ML-HSE06 + spin-orbit coupling gives GaP/AlP0.9375Sb0.0625 on GaAs(001) (remark: this method failed a lab check) a valence band lineup (GaP measured from AlP0.9375Sb0.0625) of 0.37 eV.